Surrogate-model predictions

monoclinic ZrO2, single Te atom replacing O as a nearest neighbour of the Ca_Zr substitutional defect by ML-HSE06 (remark: shallow levels aren't counted) -> (+4/+2) level measured from the valence band maximum 1.18 eV
β-Ga2O3, N substituting for O with B occupying one Ga site as its nearest neighbour by ML-HSE06 (remark: shallow levels aren't counted) -> transition level above valence band (+2/+1) 1.51 eV